{"formula": "melt-quenched amorphous Si0.71Al0.2Ta0.09O1.95", "xc": "an ML model of a learned potential", "volumetric mass density [g/cm³]": 2.71}
{"formula": "melt-quenched amorphous Se0.92As0.08", "xc": "an ML model of a learned potential", "volumetric mass density [g/cm³]": 4.08}
{"formula": "melt-quenched amorphous Te0.82Al0.12Sb0.06", "xc": "an ML model of a learned potential", "volumetric mass density [g/cm³]": 5.54}
{"formula": "melt-quenched amorphous S0.55Si0.3Sb0.15", "xc": "an ML model of a learned potential", "volumetric mass density [g/cm³]": 2.28}